Machine-learning estimates, not calculations

| Compound | Symmetry | Case | Functional | Migration barrier [eV] |
|---|---|---|---|---|
| BeO | P6_3mc | diffusion of interstitial B, wurtzite, singly positive | ML-predicted r²SCAN | 1.26 |
| BAs | F-43m | Be migration by the vacancy mechanism, zinc-blende, on B's site, paired with a vacancy of B, charge +2 | estimated r²SCAN | 3.13 |
| TiO2 | P4_2/mnm | Ti-vacancy-assisted migration of Ti-site As, rutile, triply negative | ML-r²SCAN | 1.85 |
| ZnTe | F-43m | Ge migration by the interstitial mechanism, zinc-blende, charge 0 | ML-predicted HSE | 0.62 |